Q: What does ML-r2SCAN meta-GGA give for a TaB contact on ZnTe(110)?
A: The specific interfacial energy is 2.11 J m-2.

Q: What does ML-r2SCAN meta-GGA give for a NbGe2 contact on AlP(110)?
A: The specific interfacial energy is 1.30 J m-2.

Task: estimate the ML-r2SCAN meta-GGA result for Nb5Te4 on AlGaAs2(001).
Answer: specific interfacial energy 0.63 J m-2

Q: What does ML-r2SCAN meta-GGA give for an ErPt3 contact on SiGe(001)?
A: The specific interfacial energy is -0.16 J m-2.

Task: estimate the ML-r2SCAN meta-GGA result for a FeGe contact on c-BN(001).
Answer: specific interfacial energy 4.43 J m-2

Task: estimate the ML-r2SCAN meta-GGA result for a Mo contact on 4H-SiC(0001).
Answer: specific interfacial energy 1.86 J m-2

Q: What does ML-r2SCAN meta-GGA give for an Au2Bi contact on CdTe(110)?
A: The specific interfacial energy is 0.37 J m-2.

Q: What does ML-r2SCAN meta-GGA give for a ScGa contact on Si(110), with interfacial In?
A: The specific interfacial energy is 0.28 J m-2.

Q: What does ML-r2SCAN meta-GGA give for a Ta3Sn contact on GaN(10-10)?
A: The specific interfacial energy is 1.12 J m-2.

Task: estimate the ML-r2SCAN meta-GGA result for NbPd3 on InP(110).
Answer: specific interfacial energy 0.36 J m-2

Task: estimate the ML-r2SCAN meta-GGA result for IrSn2 on Si(001), with segregated La.
Answer: specific interfacial energy 0.29 J m-2

Task: estimate the ML-r2SCAN meta-GGA result for TiC on AlN(10-10).
Answer: specific interfacial energy 1.94 J m-2